These calculated values have been blurred a little, so none is exact

crystal, space group, system, functional, remark, result
InGaZnO4, P2/m, "1NN complex of N occupying one O site with the Sn-on-In substitution, an ordered alloy", approximate HSE06, -, E_B (neutral) 1.21 eV
zircon-type HfSiO4, -, Ti_Hf-V_O pair, approximate HSE06, -, "energy lowering upon pairing, Ti_Hf(0) + v_O(+1) → Ti_Hf–v_O(+1) 0.7 eV"
alpha-quartz SiO2, P3221, N substituting for O and an extra F atom between lattice sites on neighbouring sites, approximate HSE06, N_O–F_i can rearrange into a lower defect; F_i can rearrange into a lower defect, binding energy for N_O(-1) + F_i(-1) → N_O–F_i(-2) -1.23 eV
cubic Sc2O3, Ia-3, Mg_Sc substitution next to a vacancy on the oxygen site, approximate HSE06, -, binding energy (positive if they attract) (Mg_Sc(-1) + v_O(0) → Mg_Sc–v_O(-1)) -0.07 eV
wurtzite GaN, P63mc, Sn_Ga substitutional defect and the O_N substitutional defect side by side, approximate HSE06, -, stabilization energy of the pair in O_N(+1) + Sn_Ga(+1) → O_N–Sn_Ga(+2) -0.37 eV
"Hf0.5Zr0.5O2 in hafnia's polar orthorhombic form, with Hf and Zr in alternate (001) planes", -, F_O-V_Hf complex, approximate HSE06, the host may rearrange around F_O–v_Hf(0); F_O–v_Hf can rearrange into a lower defect; v_Hf(0) can rearrange into a lower defect; the host may rearrange around v_Hf(0); v_Hf can rearrange into a lower defect, "binding energy, neutral complex from neutral partners 4.67 eV"
diamond cubic Si, Fd-3m, Pt on Si's site next to a vacancy of Si, approximate HSE06, -, binding energy (Fermi level at mid-gap) 3.6 eV
m-HfO2, -, Ta_Hf substitution beside sulfur substituting for oxygen, approximate HSE06, a level of S_O–Ta_Hf may be missing, E_B (neutral) 0.58 eV
hexagonal La2O3, -, Ge_La-V_La complex, approximate HSE06, the host may rearrange around Ge_La–v_La(0); Ge_La–v_La can rearrange into a lower defect; the host may rearrange around v_La(-1), association energy for Ge_La(+1) + v_La(-1) → Ge_La–v_La(0) 0.77 eV
C, Fd-3m, complex of B at a C site and substitutional O on the C sublattice, approximate HSE06, -, association energy for B_C(-1) + O_C(+2) → B_C–O_C(+1) 3.73 eV
2H-MoS2, P63/mmc, Cl_S-Re_Mo pair, approximate HSE06, the donor level of Re_Mo is probably too deep, binding energy of the complex formed via Cl_S(0) + Re_Mo(0) → Cl_S–Re_Mo(0) 0.61 eV
sapphire (Al2O3), -, Ge atom occupying an Al site paired with La replacing an Al atom, approximate HSE06, -, neutral-state association energy 0.11 eV
"zircon, ZrSiO4", -, F at a site normally held by O paired with an empty O lattice site at nearest-neighbour distance, approximate HSE06, -, pair binding energy for a Fermi level at the valence band's top 0.02 eV
diamond-cubic Ge, Fd-3m, 1NN complex of Ga on the Ge sublattice with Al at a site normally held by Ge, approximate HSE06, Al_Ge–Ga_Ge(0) may not be converged, binding energy when E_F lies at the valence band's top -0.35 eV
bulk hexagonal BN, -, nearest-neighbor pair of carbon in place of one nitrogen atom and carbon in place of one nitrogen atom, approximate HSE06, -, binding energy (positive if they attract) (C_N(-1) + C_N(0) → C_N–C_N(-1)) 0.04 eV
zinc-blende InP, -, Si_In-V_In complex, approximate HSE06, Si_In–v_In(+1) can rearrange into a lower defect; the host may rearrange around Si_In–v_In(+1); Si_In–v_In can rearrange into a lower defect; v_In(0) can rearrange into a lower defect; the host may rearrange around v_In(0); v_In can rearrange into a lower defect, defect-pair binding energy for Si_In(+1) + v_In(0) → Si_In–v_In(+1) 0.34 eV
4H-SiC, P63mc, C interstitial directly beside interstitial C, approximate HSE06, -, binding energy (positive if they attract) (Fermi level at the conduction band's bottom) 3.4 eV
rutile SnO2, -, F on O's site next to N on O's site, approximate HSE06, -, fixed-charge binding energy for F_O(+1) + N_O(-1) → F_O–N_O(0) 0.64 eV
β-Ga2O3, -, nearest-neighbor pair of a missing Ga atom and Ca in place of one Ga atom, approximate HSE06, Ca_Ga–v_Ga(-3) may not be converged; Ca_Ga–v_Ga can rearrange into a lower defect; the host may rearrange around v_Ga(-2); v_Ga can rearrange into a lower defect, pair binding energy (Ca_Ga(-1) + v_Ga(-2) → Ca_Ga–v_Ga(-3)) -0.2 eV
rock-salt MgO, -, B substituting for Mg next to substitutional Na on the Mg sublattice, approximate HSE06, -, binding energy associated with B_Mg(0) + Na_Mg(-1) → B_Mg–Na_Mg(-1) 0.07 eV
rutile TiO2, P42/mnm, Ga substituting for Ti next to a single O vacancy, approximate HSE06, sensitive to the host's soft mode, binding energy with the Fermi level at the host's own trapped hole's level 0.06 eV
bixbyite In2O3, Ia-3, C_O-Ga_In complex, approximate HSE06, C_O–Ga_In(+6) may not be converged; C_O(+6) may not be converged, binding energy (attraction positive) for C_O(+6) + Ga_In(0) → C_O–Ga_In(+6) 1.99 eV
wurtzite AlN, -, single Al vacancy and Y on the Al sublattice on neighbouring sites, approximate HSE06, Y_Al–v_Al can rearrange into a lower defect; v_Al can rearrange into a lower defect, fixed-charge binding energy (q = -2) 0.37 eV
litharge-type SnO, -, F_O-Na_Sn pair, approximate HSE06, -, binding energy (positive if they attract) (between neutral defects) 1.31 eV